Neural-network predictions for possibly hypothetical materials (not first-principles results).

Within ML-r2SCAN+D3, amorphous As37Ga6S27Se30 (remark: a learned potential made the glass) is found to have a predicted energy gap excluding band tails of 1.7 eV.
Within ML-HSE06, amorphous As18Ge27Sb13Si35Te7 (remark: a learned potential made the glass) is found to have a predicted energy gap excluding band tails of 1.5 eV.
Within ML-HSE06, amorphous SiO2-MgO-Sc2O3 (32 mol% MgO and 3.1 mol% Sc2O3, balance SiO2) (remark: a learned potential made the glass) is found to have a predicted band gap including tail states of 5.6 eV.
Within ML-r2SCAN, amorphous Si0.82Sr0.18OxNy (N/(N+O) = 0.27) (remark: a learned potential made the glass) is found to have a predicted band gap including tail states of 3.5 eV.